{"formula": "film of potassium on AlGaN2(000-1)", "xc": "ML-r²SCAN with HSE06 band edges", "remark": "this method failed a lab check", "electron barrier [eV]": 3.3}
{"formula": "AuSn on BP(001)", "xc": "ML-r²SCAN with HSE06 band edges", "remark": "this method failed a lab check", "electron barrier [eV]": 1.1}
{"formula": "ScRh3 on ZnS(001)", "xc": "ML-r²SCAN with HSE06 band edges", "remark": "this method failed a lab check", "electron barrier [eV]": 0.9}
{"formula": "film of V2B3 on boron arsenide (001)", "xc": "ML-r²SCAN with HSE06 band edges", "remark": "this method failed a lab check", "electron barrier [eV]": 1.3}
{"formula": "film of niobium diboride on aluminum antimonide (110)", "xc": "ML-r²SCAN with HSE06 band edges", "remark": "this method failed a lab check", "electron barrier [eV]": 0.8}
{"formula": "film of Ti2Pd3 on gallium arsenide (001)", "xc": "ML-r²SCAN with HSE06 band edges", "remark": "this method failed a lab check", "electron barrier [eV]": 0.6}
{"formula": "film of Fe3Pt on zinc oxide (000-1)", "xc": "ML-r²SCAN with HSE06 band edges", "remark": "this method failed a lab check", "electron barrier [eV]": 0.2}
{"formula": "film of scandium arsenide on aluminum nitride (000-1)", "xc": "ML-r²SCAN with HSE06 band edges", "remark": "this method failed a lab check", "electron barrier [eV]": 2.4}
{"formula": "film of trivanadium silicide on 4H-SiC(000-1)", "xc": "ML-r²SCAN with HSE06 band edges", "remark": "this method failed a lab check", "electron barrier [eV]": 1.3}
{"formula": "film of HfOs on Cd2SeTe(001)", "xc": "ML-r²SCAN with HSE06 band edges", "remark": "this method failed a lab check", "electron barrier [eV]": 0.0}
{"formula": "film of LaPd3 on silicon(001), with segregated P", "xc": "ML-r²SCAN with HSE06 band edges", "remark": "this method failed a lab check", "electron barrier [eV]": 0.4}
{"formula": "film of Au3Cu on InGaAs2(110)", "xc": "ML-r²SCAN with HSE06 band edges", "remark": "this method failed a lab check", "electron barrier [eV]": 0.1}
{"formula": "film of ScIn3 on 6H-SiC(0001)", "xc": "ML-r²SCAN with HSE06 band edges", "remark": "this method failed a lab check", "electron barrier [eV]": 1.0}
{"formula": "film of RuGa on 6H-SiC(0001)", "xc": "ML-r²SCAN with HSE06 band edges", "remark": "this method failed a lab check", "electron barrier [eV]": 1.2}
{"formula": "film of Au3Cu on c-BN(110)", "xc": "ML-r²SCAN with HSE06 band edges", "remark": "this method failed a lab check", "electron barrier [eV]": 2.5}
{"formula": "film of ScSn2 on silicon(110)", "xc": "ML-r²SCAN with HSE06 band edges", "remark": "this method failed a lab check", "electron barrier [eV]": 0.4}